Learned estimates of DFT results for possibly hypothetical materials (not calculations)

Q: What does ML-r2SCAN give for BaCu2(BO3)2 (I-42m)?
A: The predicted slope of Eg versus the natural logarithm of volume is -0.57 eV.

Task: estimate the ML-r2SCAN result for Cd2MnSe3 (Cc).
Answer: predicted slope of Eg versus the natural logarithm of volume -2.24 eV

Q: What does ML-r2SCAN give for Sr₃CuCoO₆ (C2/c, #15)?
A: The predicted slope of Eg versus the natural logarithm of volume is 0.12 eV.

Task: estimate the ML-r2SCAN+rVV10 result for Rb3VS4 (Pnma).
Answer: predicted slope of Eg versus the natural logarithm of volume 0.09 eV

Q: What does ML-r2SCAN+rVV10 give for SiOF₂ (Pca2₁, #29)?
A: The predicted slope of Eg versus the natural logarithm of volume is -0.32 eV.

Task: estimate the ML-r2SCAN result for ScYbO₃ (Pnma, #62).
Answer: predicted slope of Eg versus the natural logarithm of volume -0.93 eV

Q: What does ML-r2SCAN give for Ba3Hf4Zn4N10 (Imma)?
A: The predicted slope of Eg versus the natural logarithm of volume is 0.71 eV.

Q: What does ML-r2SCAN+rVV10 give for C₆H₅N₂KO₆ (C2, #5)?
A: The predicted slope of Eg versus the natural logarithm of volume is 1.24 eV.

Task: estimate the ML-r2SCAN result for Sm₃MoO₆(BO₃) (P3m1, #156) (remark: 4f levels left out).
Answer: predicted slope of Eg versus the natural logarithm of volume 0.70 eV

Task: estimate the ML-r2SCAN result for Sr₂AlHO₃ (I4mm, #107).
Answer: predicted slope of Eg versus the natural logarithm of volume -1.46 eV

Q: What does ML-r2SCAN give for Hf2GaBiO7 (P-1)?
A: The predicted slope of Eg versus the natural logarithm of volume is -0.94 eV.

Q: What does ML-r2SCAN+rVV10 give for strontium arsenide (Sr₃As₂) (P3̄m1, #164)?
A: The predicted slope of Eg versus the natural logarithm of volume is 2.76 eV.

Task: estimate the ML-r2SCAN result for NiCu₃V₂O₈Cl₂ (Ibam, #72).
Answer: predicted slope of Eg versus the natural logarithm of volume 0.90 eV

Task: estimate the ML-r2SCAN+rVV10 result for As₁₂H₁₂N₂S₂ (P2₁, #4).
Answer: predicted slope of Eg versus the natural logarithm of volume 1.98 eV

Q: What does ML-r2SCAN+rVV10 give for Ti2Se9 (P-1)?
A: The predicted slope of Eg versus the natural logarithm of volume is 1.26 eV.

Task: estimate the ML-r2SCAN result for Mn₂Hf₃S₈ (C2/m, #12).
Answer: predicted slope of Eg versus the natural logarithm of volume 2.91 eV